Estimates from a network trained on simulations for known or invented materials (not simulated directly).

When Ga6PtDy2Si4 (R-3m, no. 166) is calculated with ML-r2SCAN meta-GGA, the bulk modulus is 92 GPa.

When La8MgCo6 (R-3) is calculated with ML-r2SCAN meta-GGA, the bulk modulus is 36.1 GPa.

We ran ML-GGA-PBEsol on IrBi2YO8 (Cmmm, no. 65) and found that its bulk modulus is 146 GPa.

We ran ML-r2SCAN meta-GGA on Zr3HfN4 (R-3m, no. 166) and found that its bulk modulus is 269 GPa.

When AuBa4LiO6 (C2/m, no. 12) is calculated with ML-r2SCAN meta-GGA, the bulk modulus is 78 GPa.

When SnCu2O4 (P-1, no. 2) is calculated with ML-r2SCAN meta-GGA, the bulk modulus is 138 GPa.

We ran ML-GGA-PBEsol on Hf2In2O7 (Fd-3m, no. 227) and found that its bulk modulus is 186 GPa.

We ran ML-r2SCAN meta-GGA on Co4Ti2ThLa2Si6 (P1, no. 1) and found that its bulk modulus is 118 GPa.

We ran ML-r2SCAN meta-GGA on AuLa2Si3 (Fmmm, no. 69) and found that its bulk modulus is 95 GPa.

We ran ML-r2SCAN+rVV10 on Ti4InSe8 (R-3m, no. 166) and found that its bulk modulus is 31.6 GPa.

We ran ML-r2SCAN meta-GGA on Mo9Cu4Co6V6 (Pmm2, no. 25) and found that its bulk modulus is 227 GPa.

We ran ML-r2SCAN meta-GGA on Y14AgSbAu3S8 (P4/n, no. 85) and found that its bulk modulus is 83 GPa.

We ran ML-r2SCAN meta-GGA on Cu2RhCa2 (Immm, no. 71) and found that its bulk modulus is 70 GPa.

We ran ML-r2SCAN+rVV10 on Mo6TcV2ErC8 (P63/mmc, no. 194) and found that its bulk modulus is 307 GPa.

When Si2PoO6 (P-1) is calculated with ML-r2SCAN meta-GGA, the bulk modulus is 47.6 GPa.

We ran ML-r2SCAN meta-GGA on Bi2CaBa2 (Ibam, no. 72) and found that its bulk modulus is 25.3 GPa.

We ran ML-r2SCAN meta-GGA on Al47HgSc16 (Pmm2, no. 25) and found that its bulk modulus is 91 GPa.

We ran ML-r2SCAN meta-GGA on HoCl2B2 (Fddd, no. 70) and found that its bulk modulus is 28.7 GPa.

We ran ML-r2SCAN+rVV10 on Cd2SnSiP4 (I-4) and found that its bulk modulus is 75 GPa.

We ran ML-r2SCAN meta-GGA on Al7Cu17Sc6 (Fm-3m, no. 225) and found that its bulk modulus is 121 GPa.

We ran ML-r2SCAN+rVV10 on LiSbS2 (R-3, no. 148) and found that its bulk modulus is 27.4 GPa.

When Cs2ZnAl10O16F2 (P3m1) is calculated with ML-r2SCAN meta-GGA, the bulk modulus is 96 GPa.

We ran ML-r2SCAN meta-GGA on CrZr5 (P4/mmm, no. 123) and found that its bulk modulus is 89 GPa.

We ran ML-r2SCAN+rVV10 on BiAuEu2 (Fm-3m, no. 225) and found that its bulk modulus is 47.8 GPa.

We ran ML-r2SCAN+U on Ga2Mg7O10 (P-1, no. 2) and found that its bulk modulus is 164 GPa.

When LiNdCl4 (P3, no. 143) is calculated with ML-r2SCAN+rVV10, the bulk modulus is 37.8 GPa.

When P8SnO3 (C2/m, no. 12) is calculated with ML-GGA-PBEsol, the bulk modulus is 23.8 GPa.

We ran ML-r2SCAN meta-GGA on GdOHSe (P21/m, no. 11) and found that its bulk modulus is 58 GPa.

We ran ML-r2SCAN meta-GGA on Al3ZnPt2La3 (P-62m, no. 189) and found that its bulk modulus is 84 GPa.

We ran ML-r2SCAN meta-GGA on CuRuScTe (Pmmm, no. 47) and found that its bulk modulus is 127 GPa.

We ran ML-r2SCAN meta-GGA on Sc2AsS (R-3m) and found that its bulk modulus is 97 GPa.

We ran ML-r2SCAN meta-GGA on Cu12V3Nb6Ta2 (I4/m, no. 87) and found that its bulk modulus is 176 GPa.